Learned estimates of DFT results for materials that may not exist:

ML-r²SCAN+rVV10 gives 2L-Cr₃Se₄ (remark: this method failed a lab check) a work of separation of 0.368 J/m².

ML-r²SCAN+rVV10 gives 2L-Ni₃SeI₇ (remark: this method failed a lab check) a work of separation of 0.271 J/m².

ML-r²SCAN+rVV10 gives 2L-Cu₂WS₄ (remark: this method failed a lab check) a work of separation of 0.274 J/m².

ML-r²SCAN+rVV10 gives 2L-Hf₃S₂ (remark: this method failed a lab check) a work of separation of 0.496 J/m².

ML-r²SCAN+rVV10 predicts that 2L-HgO (remark: this method failed a lab check) has a work of separation of 0.451 J/m².

ML-r²SCAN+rVV10 gives 2L-ZnI₂ (remark: this method failed a lab check) a work of separation of 0.189 J/m².

ML-r²SCAN+rVV10 gives 2L-WCu₂Se₄ (remark: this method failed a lab check) a work of separation of 0.311 J/m².

ML-r²SCAN+rVV10 predicts that 2L-Bi₂CCl₂ (remark: this method failed a lab check) has a work of separation of 0.255 J/m².

ML-r²SCAN+rVV10 gives 2L-Sn₂AgTe₄ (remark: this method failed a lab check) a work of separation of 0.380 J/m².

ML-r²SCAN+rVV10 gives 2L-Ti₂PS₂ (remark: this method failed a lab check) a work of separation of 0.371 J/m².

ML-r²SCAN+rVV10 predicts that 2L-AcCl₃ (remark: this method failed a lab check) has a work of separation of 0.290 J/m².

ML-r²SCAN+rVV10 predicts that 2L-AsTe₂ (remark: this method failed a lab check) has a work of separation of 0.365 J/m².

ML-r²SCAN+rVV10 gives bilayer 1T-TaTe2 (remark: this method failed a lab check) a work of separation of 0.377 J/m².

ML-r²SCAN+rVV10 gives 2L-TiF₄ (remark: this method failed a lab check) a work of separation of 0.304 J/m².

ML-r²SCAN+rVV10 gives bilayer NaSnPO3F(OH) (remark: this method failed a lab check) a work of separation of 0.565 J/m².

ML-r²SCAN+rVV10 gives bilayer ScPS4 (remark: this method failed a lab check) a work of separation of 0.229 J/m².